Calculated results with some random noise added

ZnO, N–Li complex (N_O–Li_i); approximate HSE06; binding energy (positive if they attract) (N_O(-1) + Li_i(+1) → N_O–Li_i(0)): 0.86 eV
4H-SiC, complex formed by a vanadium-on-Si substitution and H in an interstitial position; approximate HSE06; binding energy (positive if they attract) (vanadium_Si(0) + H_i(-1) → vanadium_Si–H_i(-1)): 0.72 eV
Si, Zn–O complex (Zn_Si–O_i); approximate HSE06; binding energy (positive if they attract) (Fermi level at the conduction band's bottom): 0.14 eV
GaN, C–C complex (C_Ga–C_Ga); approximate HSE06; binding energy (positive if they attract) (C_Ga(+1) + C_Ga(+1) + 3 e⁻ → C_Ga–C_Ga(-1)): 2.69 eV
AlN, Y–Y complex (Y_Al–Y_Al); approximate HSE06; binding energy (positive if they attract) (Y_Al(0) + Y_Al(0) → Y_Al–Y_Al(0)): -0.35 eV
monoclinic HfO2, Ba–Lu complex (Ba_Hf–Lu_Hf); approximate HSE06 (remark: the host may rearrange around Ba_Hf–Lu_Hf(-1); the host may rearrange around Ba_Hf(0)); binding energy (positive if they attract) (Ba_Hf(0) + Lu_Hf(-1) → Ba_Hf–Lu_Hf(-1)): 0.32 eV
α-Al2O3 (R-3c), C–Zn complex (C_Al–Zn_Al); approximate HSE06; binding energy (positive if they attract) (C_Al(+1) + Zn_Al(0) → C_Al–Zn_Al(+1)): 0.77 eV
HfZrO4 (Pc), F on O's site next to N on O's site, an ordered alloy; approximate HSE06; binding energy (positive if they attract) (Fermi level at mid-gap): -0.27 eV
ZnGaInO4 (P2/m), Zn–vacancy complex (Zn_Ga–Va_O), chemically ordered alloy; approximate HSE06; binding energy (positive if they attract) (between neutral defects): 2.92 eV
zinc-blende Si0.5Ge0.5, C–Sb complex (C_Si–Sb_Si), chemically ordered alloy; approximate HSE06 (remark: C_Si–Sb_Si(+1) can rearrange into a lower defect; C_Si(0) can rearrange into a lower defect); binding energy (positive if they attract) (between neutral defects): 0.24 eV
β-Ga2O3 (C2/m), Ti on Ga's site next to Zn on Ga's site; approximate HSE06; binding energy (positive if they attract) (Ti_Ga(0) + Zn_Ga(-1) → Ti_Ga–Zn_Ga(-1)): 0.58 eV
cubic In2O3, Zn–H complex (Zn_In–H_i); approximate HSE06; binding energy (positive if they attract) (Zn_In(0) + H_i(+1) → Zn_In–H_i(+1)): 0.19 eV
cubic Y2O3 (Ia-3), Ge on Y's site next to interstitial H; approximate HSE06; binding energy (positive if they attract) (Fermi level at mid-gap): 0.28 eV